MgMoO4 (magnesium molybdate) (P2/c), carbon at an interstitial site by an ML model of the study of a defect (r²SCAN, against HSE06's band edges, with one trapped carrier's self-interaction removed) (remark: further charges may be stable) => defect formation enthalpy at mid-gap EF under the growth conditions most favourable to the defect 0.55 eV
CuCsTe (C2/m) by ML-r²SCAN => formation enthalpy -0.69 eV/atom